Neural-network predictions for possibly hypothetical materials

ML-HSE run on Fe2Rb4O5 (110) (C2/c, monoclinic), from the bulk band edges finished: ionization energy = 3.7 eV
ML-r²SCAN run on LaSeF (10-11) (P6_3/mmc, hexagonal), from the bulk band edges finished: ionization energy = 5.7 eV